SnRhLa$_3$(100) surface [No. 38] / an ML model of the study of adsorption in HSE06 (starting from r²SCAN's structures) / energy of carbon adsorption with the Heyd–Scuseria–Ernzerhof (HSE06) functional: 2.23 eV
Al$_2$Ti(010) surface [No. 63] / an ML model of the study of adsorption in HSE06 (starting from r²SCAN+rVV10's structures) / HSE06 adsorption energy of CO: -1.77 eV
Bi$_5$V$_6$(10-11) surface [No. 194] / an ML model of the study of adsorption in HSE06+D4 (starting from r²SCAN's structures) / F adsorption energy (HSE06+D4): -1.82 eV
Nb$_{10}$Ti$_5$Si$_{12}$(103) surface [No. 99] / ML-DFT-r2SCAN / H adsorption energy (r2SCAN): -1.16 eV
Bi$_6$Cd$_{11}$ReSb$_{12}$O$_6$(11-21) surface [No. 147] / ML-RPBE / HCOO adsorption energy (RPBE): -0.99 eV
TaNb3C4 [R-3m], (01-15) surface / ML-DFT-r2SCAN / O adsorption energy (r2SCAN): -0.89 eV
In$_2$Al$_5$Ti$_2$Pa$_3$(112) surface [No. 139] / an ML model of the study of adsorption in HSE06 (starting from r²SCAN's structures) / energy of sulfur adsorption with the Heyd–Scuseria–Ernzerhof (HSE06) functional: -3.02 eV
PtY$_2$LuC(041) surface [No. 63] / ML-DFT-r2SCAN / Cl adsorption energy (r2SCAN): -3.22 eV
Ni2Bi6Te2PRh2 [Cm], (22-1) surface / ML-DFT-r2SCAN / ΔE_H$_2$O* (r2SCAN): -0.45 eV
BaMo6O12 [R-3], (11-23) surface / an ML model of the study of adsorption in HSE06+D4 (starting from r²SCAN's structures) / adsorption energy E$_{ads}$ of CO calculated using HSE06 with the D4 dispersion correction: -1.17 eV
Sc$_2$GeTe(10-14) surface [No. 166] / an ML model of the study of adsorption in HSE06 (starting from r²SCAN's structures) / HSE06 adsorption energy of CO: -0.81 eV
Sc$_6$Sn$_2$GeRu$_6$Pt$_3$(001) surface [No. 38] / an ML model of the study of adsorption in HSE06 (starting from r²SCAN's structures) / energy of hydrogen adsorption with the Heyd–Scuseria–Ernzerhof (HSE06) functional: -0.72 eV